Surrogate-model predictions for materials that may not exist.

ML-r²SCAN run on CaPd4Au2Cu (R-3m) finished: crystal density = 12 g/cc